A fitted model's guesses for materials that may not exist (not first-principles results)

We ran ML-r2SCAN+U on Co3FeO16P4 (Pm) (for T = 300 K) and found that its tunnelling percent of conductivity is 6.6.